## amorphous Ge50Si17Se19Te14
ML-r2SCAN results
remark: a learned potential made the glass
dielectric constant κ (static): 18.7

## amorphous Ge30Sb32Ag38
ML-r2SCAN results
remark: a learned potential made the glass
dielectric constant κ (static): 30.5

## amorphous 46.7SrO–30SiO2–11.1Ta2O5–12.2HfO2 (mol%)
ML-r2SCAN results
remark: a learned potential made the glass
dielectric constant κ (static): 11.7

## amorphous Si0.6Al0.4O0.686N0.743
ML-r2SCAN results
remark: a learned potential made the glass
dielectric constant κ (static): 8.0

## amorphous Si47Ge7Sb5Te41
ML-r2SCAN results
remark: a learned potential made the glass
dielectric constant κ (static): 14.7

## amorphous Ta48Bi9Te31Se12
ML-r2SCAN results
remark: a learned potential made the glass
dielectric constant κ (static): 20.6

## amorphous Ni60Bi40 oxide
ML-r2SCAN results
remark: a learned potential made the glass
dielectric constant κ (static): 19.4

## amorphous 80SnO2–14.3Ga2O3–5.7ZnO (mol%)
ML-r2SCAN results
remark: a learned potential made the glass
dielectric constant κ (static): 14.0